Approximate values: calculated results with some random noise added.

Turning to interstitial fluorine paired with calcium-site yttrium in α-CaF2 (remark: the host may rearrange around Y_Ca–F_i(-1)), the approximate PBE0 acceptor ionization energy (0/-) amounts to about 9.59 eV.
What does approximate PBE0 give for the acceptor ionization energy (0/-) of Mg on B's site next to Si on B's site in h-BN (P63/mmc) (remark: the host may rearrange around Mg_B–Si_B(-1))? 4.23 eV.
Our approximate DFT-r2SCAN estimate of the (2+/0) thermodynamic transition level above the valence band edge for a substitutional arsenic atom paired with a substitutional arsenic atom in cubic C (Fd-3m) (remark: As_C–As_C(0) has rearranged away from the named sites; the host may rearrange around As_C–As_C(0); As_C–As_C(0) may not be converged) is 1.78 eV.
Turning to hafnium-site titanium paired with hafnium-site scandium in baddeleyite-type HfO2, the approximate PBE0 (2-/3-) thermodynamic transition level above the valence band edge amounts to about 6.3 eV.
In the case of aluminum-site germanium paired with oxygen-site carbon in α-Al2O3 (R-3c), the acceptor ionization energy (0/-) from approximate DFT-HSE06 is 4.03 eV.
Within approximate PBE0, the (-/3-) thermodynamic transition level above the valence band edge for C on O's site next to La on Hf's site in HfZrO4 (Pc, an ordered alloy) comes to 4.2 eV.
According to approximate DFT-r2SCAN, the acceptor ionization energy (0/-) for La on Hf's site in HfSiO4 (I41/amd) equals about 0.06 eV.
Turning to an interstitial nitrogen atom paired with oxygen-site sulfur in monoclinic HfO2 (remark: S_O–N_i(+5) can rearrange into a lower defect; S_O–N_i(+5) may not be converged; S_O–N_i(+3) can rearrange into a lower defect; S_O–N_i can rearrange into a lower defect; a level of S_O–N_i may be missing), the approximate DFT-r2SCAN (5+/3+) thermodynamic transition level above the valence band edge amounts to about 0.42 eV.
